These calculated values have been blurred a little, so none is exact

Within approximate HSE, Al on Si's site next to a vacancy of Si in 4H-SiC in P63mc (remark: Al_Si–v_Si can rearrange into a lower defect) is found to have a (2−/3−) CTL above the VBM of 2.83 eV.
Within approximate HSE, As on N's site next to Cd on Ga's site in wurtzite GaN in P63mc (remark: As_N–Cd_Ga can rearrange into a lower defect) is found to have a (0/−) CTL above the VBM of 1.8 eV.